Surrogate-model predictions

surrogate r²SCAN+rVV10 predicts that Zr(0001) on OsO2(101) (rutile structure) (remark: this method has passed no lab check, and failed one on pairs that react) has a W_sep of 5.55 J m⁻².